Surrogate-model predictions

We ran surrogate r2SCAN+rVV10 on TiH2(101)/CoSn2(100) and found that its work of separation W_sep is 1.43 J/m^2.

We ran surrogate r2SCAN+rVV10 on Ni3B(010)/CdF2(111) (remark: this method failed a lab check: work of separation) and found that its work of separation W_sep is 1.32 J/m^2.

We ran surrogate r2SCAN+rVV10 on PdGe(101)/Li2CN2(100) (remark: this method failed a lab check: work of separation) and found that its work of separation W_sep is 0.67 J/m^2.

When HfSi(001)/VH2(111) is calculated with surrogate r2SCAN+rVV10, the work of separation W_sep is 2.27 J/m^2.

We ran surrogate r2SCAN+rVV10 on AlInAs2(100) [zincblende (110)]/SrIn2P2(10-10) and found that its work of separation W_sep is 0.84 J/m^2.

We ran surrogate r2SCAN+rVV10 on Os(10-10)/PdTe(0001) and found that its work of separation W_sep is 3.35 J/m^2.

We ran surrogate r2SCAN+rVV10 on hexagonal La(0001)/CaI2(0001) (remark: this method failed a lab check: work of separation) and found that its work of separation W_sep is 0.28 J/m^2.

We ran surrogate r2SCAN+rVV10 on Ba2PCl(10-14)/TbNiSb(110) and found that its work of separation W_sep is 1.05 J/m^2.

We ran surrogate r2SCAN+rVV10 on ScS(100)/HfS3(001) (remark: this method failed a lab check: work of separation) and found that its work of separation W_sep is 1.33 J/m^2.

We ran surrogate r2SCAN+rVV10 on ThNi2(10-10)/NbB(111) and found that its work of separation W_sep is 5.02 J/m^2.

When ScAl3C3(0001)/WSe2(0001) is calculated with surrogate r2SCAN+rVV10, the work of separation W_sep is 1.18 J/m^2.

When P4/mmm TiAl(001) on Cmcm YGe3(010) is calculated with surrogate r2SCAN+rVV10, the work of separation W_sep is 5.39 J/m^2.

When PdSb2(100)/monoclinic Al2O3(100) is calculated with surrogate r2SCAN+rVV10 (remark: this method failed a lab check: work of separation), the work of separation W_sep is 0.3 J/m^2.

When MgGeP2(001)/BaZrO3(110) is calculated with surrogate r2SCAN+rVV10, the work of separation W_sep is 1.46 J/m^2.

We ran surrogate r2SCAN+rVV10 on Mo2C(101)/Cu2GeTe3(010) and found that its work of separation W_sep is 2.56 J/m^2.

When Cr3Si(110)/Nb(110) is calculated with surrogate r2SCAN+rVV10, the work of separation W_sep is 5.35 J/m^2.

We ran surrogate r2SCAN+rVV10 on ZrAl3(101)/Pd3S(111) and found that its work of separation W_sep is 4.42 J/m^2.

We ran surrogate r2SCAN+rVV10 on P213 PdGa(110) on Pnma Sb2S3(100) (remark: this method failed a lab check: work of separation) and found that its work of separation W_sep is 0.9 J/m^2.

When Sr3V2O8(01-12)/InSb(110) is calculated with surrogate r2SCAN+rVV10, the work of separation W_sep is 0.39 J/m^2.

When Hf2Ge(112)/Mg(0001) is calculated with surrogate r2SCAN+rVV10, the work of separation W_sep is 2.23 J/m^2.

We ran surrogate r2SCAN+rVV10 on P-6m2 TaN(10-11) on Imm2 Cu2GeTe3(010) and found that its work of separation W_sep is 2.4 J/m^2.

When Im-3m Na(111) on Pm-3m YAg(111) is calculated with surrogate r2SCAN+rVV10, the work of separation W_sep is 1.19 J/m^2.

We ran surrogate r2SCAN+rVV10 on ZnGa2O4(100)/Te(10-10) and found that its work of separation W_sep is 0.46 J/m^2.

We ran surrogate r2SCAN+rVV10 on TbAs(100)/ThNi2(0001) and found that its work of separation W_sep is 2.51 J/m^2.

We ran surrogate r2SCAN+rVV10 on Dy(0001)/SrGa4(112) and found that its work of separation W_sep is 2.1 J/m^2.

We ran surrogate r2SCAN+rVV10 on LuRh2(100)/Cu3TaS4(100) (remark: this method failed a lab check: work of separation) and found that its work of separation W_sep is 2.12 J/m^2.

We ran surrogate r2SCAN+rVV10 on Hf(10-11)/MgPSe3(0001) (remark: this method failed a lab check: work of separation) and found that its work of separation W_sep is 3.34 J/m^2.

When HfTe2(0001)/Mo3Si(110) is calculated with surrogate r2SCAN+rVV10, the work of separation W_sep is 1.84 J/m^2.

When C2/m Pt3Si(10-1) on Pm-3m ScF3(110) is calculated with surrogate r2SCAN+rVV10 (remark: this method failed a lab check: work of separation), the work of separation W_sep is 0.69 J/m^2.

When HfB12(111)/Pd7Se2(100) is calculated with surrogate r2SCAN+rVV10, the work of separation W_sep is 3.55 J/m^2.

We ran surrogate r2SCAN+rVV10 on P63/mcm Zr5Al3C(10-10) on I4mm BaSrTi2O6(110) [perovskite (100)] (remark: this method failed a lab check: work of separation) and found that its work of separation W_sep is 2.29 J/m^2.

We ran surrogate r2SCAN+rVV10 on BaSnO3(100)/BaCl2(100) and found that its work of separation W_sep is 0.81 J/m^2.